Calculated results with some random noise added

Compound, Space group, Case, Theory, Remark, Result
bixbyite Sc2O3, -, Si on Sc's site next to a vacancy of O, approximate HSE06, -, +1/-1 thermodynamic level below the CBM 0.92 eV
orthorhombic Si2N2O, -, O replacing a N atom paired with the N vacancy, approximate HSE06, O_N–v_N(+4) can rearrange into a lower defect; O_N–v_N(+4) may not be converged; at or just beyond a band edge in HSE06, +4/+2 transition level relative to the CBM (downward) 7.05 eV
bixbyite In2O3, Ia-3, nearest-neighbor pair of Zn replacing an In atom and substitutional Mo on the In sublattice, approximate HSE06, -, +2/+1 level below the conduction band minimum 1.01 eV
germanium, -, In at a site normally held by Ge and one Al atom in place of a host Ge atom side by side, approximate HSE06, -, energy of the 0/-1 transition below the conduction band bottom 0.98 eV
zircon-type HfSiO4, -, F on O's site next to P on Si's site, approximate HSE06, -, +2/0 thermodynamic level below the CBM 3.43 eV
hexagonal La2O3, -, empty O lattice site in the first coordination shell of N on the O sublattice, approximate HSE06, a level of N_O–v_O may be missing, +4/+2 thermodynamic level below the CBM 3.56 eV
h-BN, -, Mg on B's site, approximate HSE06, -, depth of the +1/0 level below the CBM 5.13 eV
hexagonal GaN, -, nearest-neighbor pair of a N vacancy and Mn in place of one Ga atom, approximate HSE06, -, CBM-referenced depth of ε(+2/+1) 3.11 eV
HfZrO4, Pc, "Ta-on-Hf substitution directly beside the Hf vacancy, an ordered alloy", approximate HSE06, the host may rearrange around Ta_Hf–v_Hf(+1); the host may rearrange around Ta_Hf–v_Hf(0), +1/0 thermodynamic level below the CBM 3.98 eV